Surrogate-model predictions for materials that may not exist.

| crystal | symmetry | method | reflectance (550 nm) [%] |
|---|---|---|---|
| CaIn2Sb2 | R-3m | ML-r2SCAN+rVV10 | 47 |
| ZnPd2Hf3Si3 | P-62m | ML-DFT (r2SCAN) | 49 |
| SnRh3Zr2 | P4/mmm | ML-DFT (r2SCAN) | 46 |
| Mg4AuSn3 | P4/mmm | ML-DFT (r2SCAN) | 79 |
| YGaSn | I41md | ML-DFT (r2SCAN) | 52 |
| RhGa6Zr5Mg | R-3 | ML-DFT (r2SCAN) | 52 |
| Co2Ni5Cu2 | C2/m | ML-DFT (r2SCAN) | 67 |
| Zn2AuSn2 | C2/m | ML-DFT (r2SCAN) | 73 |
| NiAg2Sb4 | R-3m | ML-r2SCAN+rVV10 | 67 |
| La3I | Cmcm | ML-r2SCAN+rVV10 | 60 |
| ScHfGe2 | Amm2 | ML-DFT (r2SCAN) | 47 |
| InPdSi | C2/m | ML-DFT (r2SCAN) | 59 |
| NbAlHf | Imma | ML-DFT (r2SCAN) | 56 |
| Au12Pd5Sn3Ag13Mg6 | Pmm2 | ML-DFT (r2SCAN) | 66 |
| Al3Hf2Mg | P63/mmc | ML-DFT (r2SCAN) | 56 |
| Y2Zn16In | Ibam | ML-DFT (r2SCAN) | 66 |